Approximate values: calculated results with some random noise added.

What does approximate r²SCAN+rVV10 with HSE06 band edges give for the valence band lineup (BaTiO3 measured from Nd2O2Se) of the Amm2 BaTiO3 (100)/P-3m1 Nd2O2Se (01-11) interface (remark: 4f levels left out)? about -1.23 eV.
As for F-43m SiC(100) on P42/ncm AuI(001), the valence band lineup (SiC measured from AuI) with approximate r²SCAN+rVV10 with HSE06 band edges comes out at -1.0 eV.
This section concerns R-3m PtCoO2 (0001)/Pnma GdGaO3 (001) (remark: this method failed a lab check: work of separation), whose interface separation energy in approximate r²SCAN+rVV10 is 3.72 J m-2.
Applied to B in place of Ge or Si at the interface of Ge on Si0.25Ge0.75(001) (1.59×10¹⁴ per cm²) (remark: the alloy is an ordered stand-in), approximate r2SCAN meta-GGA gives the site energy for Si-site substitution in the third atomic plane of Si0.25Ge0.75 (referenced to the main interfacial site) as 0.0 eV.
Evaluating the binding energy for EF = Ev + Eg/2 (positive = bound) for a Hf–H defect pair (Hf_Y–H_i) in cubic Y2O3 with approximate HSE06 hybrid DFT gives -0.17 eV.
Checked the approximate HSE06 + SOC conduction band lineup (Zn0.9375Mg0.0625Se measured from MgS0.875Se0.0625Te0.0625) for the MgS0.875Se0.0625Te0.0625/Zn0.9375Mg0.0625Se heterojunction, strained to GaAs (001) and got -0.53 eV.
This section concerns a substitutional Mg impurity (Al or Ga site) at the Al0.25Ga0.75As/GaAs(001) interface (1.56×10¹⁴ cm⁻²), whose energy of segregation to the interface from within Al0.25Ga0.75As in approximate HSE06 hybrid DFT is -0.01 eV.
For an Al–Ti defect pair (AlSi–TiSi) in 4H-SiC (P63mc) (remark: a level of Al_Si(0) may be missing), the approximate HSE06 hybrid DFT binding energy for neutral defects (positive = bound) is 0.1 eV.
The approximate r2SCAN meta-GGA data give the lowest energy found at a separation of 4.5 Å relative to the nearest-neighbor pair (charge state -3) for a B–vacancy defect pair (BGa–VGa) in hexagonal GaN (remark: B_Ga–v_Ga can rearrange into a lower defect) as about 0.53 eV.
Note on In incorporated on Ge or Si sites at the boundary between the Ge layer and the underlying Si(110) (0.8×10¹⁴ cm⁻²): solute segregation energy ΔE_seg referenced to a bulk-like site in Ge with approximate r2SCAN meta-GGA is 0.0 eV.
Approximate r2SCAN meta-GGA | Zn in place of Al or Ga at the interface of AlAs on GaAs(001) (0.78×10¹⁴ per cm²) | energy of segregation to the interface from within GaAs | about -0.03 eV
Next is a Si–O defect pair (Si_Al–O_i) in α-Al2O3 (R-3c) (remark: some electrons of Si_Al(-3) may be the host's own), where approximate HSE06 hybrid DFT puts the binding energy for n-type limit, EF = Ec (positive = bound) at -0.34 eV.
